# Approximate values from a learned model for materials that may not exist

β-Al0.25In0.25Ga1.5O3/β-AlGaO3 heterojunction (substrate: β-Al0.25Ga1.75O3(010))
functional: an ML model of a dielectric-dependent hybrid with spin–orbit coupling
remark: this method failed a lab check
hole barrier from the first layer into the second: 0.03 eV